Estimates for ideal, clean interfaces

When a Pm-3n Nb3Ge(100)/R-3m AgScO2(01-12) junction is calculated with ML-r2SCAN+rVV10 (remark: this method failed a lab check: work of separation), the work of interfacial separation is 2.35 J/m2.